Machine-learning estimates, not calculations

monoclinic hafnium dioxide, N_O-Lu_Hf complex | surrogate HSE06 | binding energy for (Lu_Hf–N_O)^{4+} formed from Lu_Hf^{-} + N_O^{5+} (energy released on pairing): 1.4 eV
4H-silicon carbide (P63mc), V_C-P_C complex | ML-HSE06 | binding energy for (P_C–V_C)^{+} formed from P_C^{+} + V_C^{0} (energy released on pairing): 0.73 eV